However they are worded, all statements below give machine-learned estimates of the named method's results, not calculations or measurements. Some random noise has been added.

Within the ML-HSE06 approximation, the binding energy (drop in energy from two distant neutral defects to one neutral pair) for Zn on the Si sublattice paired with a single Ru atom replacing Si at nearest-neighbour distance in Si takes the value 0.62 eV.
For the pair stabilization energy (energy saved by combining two neutral defects into a neutral complex) for a single C interstitial immediately neighbouring the Br-on-Ge substitution in germanium, the ML-HSE06 value is about 1.8 eV.
For Pd occupying one Si site in the first coordination shell of vanadium occupying one Si site in SiGe, ordered as zinc blende (the real alloy is random), the ML-HSE06 binding energy (neutral pair relative to its separate neutral parts, positive if bound) is 1.5 eV.
The incremental interstitial binding energy for the vacancy-centred N3V cluster in Si with a single Au interstitial attached (remark: all defects neutral), according to ML-HSE06, is 3.6 eV.
With ML-HSE06, the pair stabilization energy (energy saved by combining two neutral defects into a neutral complex) for the 1NN complex of B on the Si sublattice with Hf occupying one Ge site in SiGe is about 0.9 eV.
Entry for a single Pt interstitial paired with the Al_i defect at nearest-neighbour distance in Si (Fd-3m): ML-HSE06 association energy (energy released on pairing, with all species neutral) = about 1.0 eV.
The ML-HSE06 prediction for the trapping energy (energy released when the neutral cluster binds one more neutral interstitial) of interstitial H added to the vacancy-dopant cluster Te2V in germanium is 2.3 eV.
Using ML-HSE06, we find that the pairing energy (isolated neutral defects minus neutral pair, positive if bound) for the nearest-neighbour pair of a substitutional Br atom and substitutional Fe in germanium is 2.1 eV.
The ML-HSE06 prediction for the trap binding energy (last interstitial only, all species neutral, positive if trapped) of the ZnV cluster in silicon after capturing a single Al interstitial is about 5.2 eV.
This section concerns Zr at an interstitial site bound to a complex of one vacancy and three Se on adjoining lattice sites in germanium (remark: all defects neutral), whose incremental interstitial binding energy in ML-HSE06 is about 2.7 eV.
In the case of the vacancy-centred P3BiV cluster in Si (Fd-3m), the vacancy-dopant cluster binding energy (amount by which the neutral cluster lies below all its isolated neutral parts) from ML-HSE06 is about 7.17 eV.
Note on S on a host lattice site and one Hf atom in an interstitial position on neighbouring sites in Ge (remark: all defects neutral): binding energy with ML-HSE06 is about 2.10 eV.
For the total complex binding energy (summed formation energies of the neutral constituents minus that of the neutral cluster) of a vacancy whose nearest neighbours include three Ga and one Te in Ge (Fd-3m), ML-HSE06 yields about 4.30 eV.
Density functional theory with ML-HSE06 puts the binding energy of the added interstitial for germanium containing the Cu_i defect attached to a single Si2V defect (remark: all defects neutral) at 3.76 eV.
For the defect-pair binding energy (all species neutral, positive for attraction) of the first-neighbour pair formed by a single Sn atom replacing Si and substitutional P on the Ge site in SiGe, ordered as zinc blende (the real alloy is random), ML-HSE06 yields 0.59 eV.
